Surrogate-model predictions

With surrogate r2SCAN, we obtain for Zr migration by the interstitial mechanism in SrTiO3 (space group I4/mcm) (tetragonal, charge +2) a migration barrier of 2.01 eV.

Calculations on Bi(i), q = +5 in rhombohedral LiTaO3 with surrogate r2SCAN yield a hopping barrier for long-range diffusion of 3.57 eV.

Calculations on interstitially diffusing W carrying total charge 0 in Si (space group Fd-3m) (diamond-cubic) with ML-r2SCAN yield a migration energy of 1.9 eV.

With ML-predicted r2SCAN, we obtain for Mn on the Ge site paired with a Ge vacancy with charge -2 in Ge (diamond-cubic) a migration barrier of 1.01 eV.